Properties predicted by machine learning for possibly hypothetical materials.

## C6 Lu1(100) surface (Pm-3m)
ML-r2SCAN results
electron work function: 4.04 eV

## Ni(111) on Ti2N(101) (anti-rutile structure)
ML-r2SCAN+rVV10 results
remark: this method failed a lab check
separation work: 3.63 J/m^2

## non-crystalline Ga0.25Sb0.3Te0.45
ML-r2SCAN with HSE06's shift results
remark: a learned potential made the glass; this method failed a lab check
estimated Tauc gap: 0.61 eV

## amorphous As15S19Se66
ML-r2SCAN+D3 results
remark: a learned potential made the glass
energy of formation: 0.05 eV/atom

## As1 Pr1 Sn1 (P6_3mc)
ML-r2SCAN results
bulk resistivity at room temperature: 50 μΩ cm

## Hf1 In2 O5 (Pmn2_1)
ML-PBE0 results
static k value: 20.0

## Cr1 Cu1 S4 Ti1 (P4_122)
ML-r2SCAN results
G: 43.0 GPa

## MgBePF (P4/nmm)
ML-HSE06 results
estimated E_gap: 2.22 eV

## W3Nb/HfO2
ML-r2SCAN results
remark: a learned potential made the glass
work of separation with slabs frozen at the interface geometry: 3.05 J/m^2

## Be1 Cd1 Te4 Zn2(010) surface (Pmn2_1)
ML-r2SCAN+rVV10 results
E_surf: 0.36 J/m^2

## Gd3 Lu1 O6 (Ia-3), neutral O vacancy defect (VO), O-rich
ML-r2SCAN results
formation energy E_f: 6.84 eV

## As1 Cl2 O4 Sb1 Sr1 (P-1)
ML-HSE06 results
estimated E_gap: 4.69 eV